Machine-learning estimates for known or invented materials (not calculations):

1. NaBMo2O8 [#15]: ML-r2SCAN meta-GGA (remark: without LO-TO splitting) highest phonon wavenumber at q = 0 (without LO–TO splitting) 1099 cm-1
2. yttrium metaborate [#15]: ML-r2SCAN meta-GGA (remark: without LO-TO splitting) highest phonon wavenumber at q = 0 (without LO–TO splitting) 1455 cm-1